Estimated by a model fitted to DFT

{"formula": "monoclinic HfO2", "case": "interstitial fluorine neighboring a lithium-for-hafnium substitution", "xc": "estimated HSE06 hybrid DFT", "binding energy (positive if they attract) (Li_Hf(-3) + F_i(-1) → Li_Hf–F_i(-4)) [eV]": -0.07}